Neural-network predictions for materials that may not exist (not calculations)

TiN(001) on MgSiN2(100) (β-NaFeO2 structure) by ML-r2SCAN+rVV10 (remark: this method failed a lab check) -> interface separation energy 1.60 J m-2
Sb(0001) on NaF(110) (rock salt structure) by ML-r2SCAN+rVV10 (remark: this method failed a lab check) -> interface separation energy 0.24 J m-2
Cu₃Au(111) on a tungsten trioxide (010) substrate by ML-r2SCAN+rVV10 (remark: this method failed a lab check) -> interface separation energy 0.67 J m-2
iridium(111) on a lanthanum oxyorthosilicate (100) substrate by ML-r2SCAN+rVV10 (remark: this method failed a lab check) -> interface separation energy 1.10 J m-2
Rh(001) on Ti-ended Ti5Si3(0001) (Mn5Si3 structure) by ML-r2SCAN+rVV10 (remark: this method failed a lab check) -> interface separation energy 5.42 J m-2
CuAu(101) on a niobium pentoxide (111) substrate by ML-r2SCAN+rVV10 (remark: this method failed a lab check) -> interface separation energy 0.73 J m-2
ruthenium(0001) on a tin dioxide (110) substrate by ML-r2SCAN+rVV10 (remark: this method failed a lab check) -> interface separation energy 2.02 J m-2
Ir(111) on TaN-ended Ta2N(10−11) (ε-Fe2N structure) by ML-r2SCAN+rVV10 (remark: this method failed a lab check) -> interface separation energy 3.78 J m-2
palladium(001) on a Ta-terminated Ta₂AlC(0001) substrate by ML-r2SCAN+rVV10 (remark: this method failed a lab check) -> interface separation energy 5.79 J m-2
Bi(0001) on NiGe(210) (MnP structure) by ML-r2SCAN+rVV10 (remark: this method failed a lab check) -> interface separation energy 0.93 J m-2
iron(110) on an yttrium hexaboride (111) substrate by ML-r2SCAN+rVV10 (remark: this method failed a lab check) -> interface separation energy 3.11 J m-2
lead(111) on a Ca-terminated calcium titanate (010) substrate by ML-r2SCAN+rVV10 (remark: this method failed a lab check) -> interface separation energy 0.52 J m-2
indium(101) on a sodium tantalate (010) substrate by ML-r2SCAN+rVV10 (remark: this method failed a lab check) -> interface separation energy 0.46 J m-2
barium(110) on a magnesium tungstate (−111) substrate by ML-r2SCAN+rVV10 (remark: this method failed a lab check) -> interface separation energy 1.63 J m-2
aluminum(001) on an yttrium orthoaluminate (001) substrate by ML-r2SCAN+rVV10 (remark: this method failed a lab check) -> interface separation energy 1.37 J m-2
Mo(110) on LiYF4(101) (scheelite structure) by ML-r2SCAN+rVV10 (remark: this method failed a lab check) -> interface separation energy 0.63 J m-2